According to ML-r2SCAN, rhombohedral YSc(BS₃)₂ in R-3 has a high-frequency dielectric constant ε∞ (r2SCAN) of 5.8. According to ML-DD-RSH-CAM with spin-orbit coupling, orthorhombic MgAl₃SiSb₅ in Cmc2₁ has a predicted electronic band gap of 1.3 eV. According to ML-r2SCAN, triclinic CdZr₆O₁₃ in P-1 has a high-frequency dielectric constant ε∞ (r2SCAN) of 4.8. According to ML-r2SCAN+rVV10, boron germanium gallium oxide glass (Ge/(B+Ge+Ga) = 0.3, Ga/(B+Ge+Ga) = 0.07) (remark: a learned potential made the glass) has a density ρ of 2.7 g/cc. At the ML-r2SCAN level, SiGe (100) with a TaMoN overlayer shows an interfacial energy of 0.6 J/m^2. According to ML-r2SCAN, the (0001) surface plane of trigonal PdIrVO₆ in P-31c has a surface energy of 0.8 J/m^2. At the ML-r2SCAN+rVV10 level, the (01-15) surface plane of rhombohedral Li₂B in R3m shows a surface energy of 0.6 J/m^2. At the ML-HSE06 with spin–orbit coupling level, InAlN (31.25% In)/ZnO, pseudomorphic on GaN(0001) (remark: this method failed a lab check) shows a VBO (first layer − the second layer) of -0.1 eV. According to ML-r2SCAN, tetragonal YSb₂O₄Se in P4/mmm has a formation energy of -1.9 eV atom⁻¹. According to ML-r2SCAN+rVV10, amorphous Ge9Ag19Te72 (remark: a learned potential made the glass) has an E of 29 GPa. According to ML-r2SCAN, the (112) surface of C6H8N2O2 in P-1 has an ionization potential (IP) of 5.8 eV. According to ML-r2SCAN with HSE06 band edges, Hf incorporated on the Ga sublattice in monoclinic gallium oxide (Ga₂O₃) in C2/m (remark: further charges may be stable) has a (0/+1) thermodynamic transition level above the valence band edge of 4.2 eV.